Neural-network predictions for possibly hypothetical materials:

| Formula | Space group | Case | Method | Formation energy of a pair of neighbouring anti-site defects [eV] |
|---|---|---|---|---|
| ZrSnSe | No. 129 | interchange of one Sn atom and one Se atom, charge: 0 | ML-r²SCAN | 2.3 |
| ZnAl2As2Te | No. 29 | interchange of one Te atom and one As atom, charge: 0 | ML-r²SCAN | 0.6 |
| PtRh2 | P6/mmm | Rh and Pt on each other's sites, charge: 0 | ML-r²SCAN | 0.2 |
| Na7Mn3BeP5 | No. 166 | interchange of one Na atom and one Mn atom, charge: 0 | ML-r2SCAN+rVV10 | 1.0 |
| CoScZn | P-62m | Sc and Zn on each other's sites, charge: 0 | ML-r²SCAN | 1.1 |
| CaNi2Ge2 | No. 139 | interchange of one Ge atom and one Ni atom, charge: 0 | ML-r²SCAN | 1.8 |
| Zr2MnIn | P4/mmm | In and Zr on each other's sites, charge: 0 | ML-r²SCAN | 1.1 |
| RbHS2O7 | No. 14 | interchange of one S atom and one Rb atom, charge: 0 | ML-r²SCAN | 5.1 |
| YFeO3 | Pnma | Fe and Y on each other's sites, charge: 0 | ML-r²SCAN | 2.6 |
| MgSiB2O6 | No. 8 | interchange of one B atom and one Mg atom, charge: 0 | ML-r²SCAN | 3.2 |
| WGe2O6 | C2/c | Ge and W on each other's sites, charge: 0 | ML-r2SCAN+U | 1.8 |
| CuMn2InS4 | No. 121 | interchange of one Cu atom and one Mn atom, charge: 0 | ML-r²SCAN | 0.2 |